Rough figures, taken from calculations and perturbed at random

formula	case	theory	remark	migration barrier (along [0 0 1]) [eV]
monoclinic HfO₂	vacancy-mediated Y diffusion on the Hf sublattice, q = -5	approximate HSE06	The guest and the vacancy have formal charges of one sign, so they may repel, and be kept together only by the definition	2.71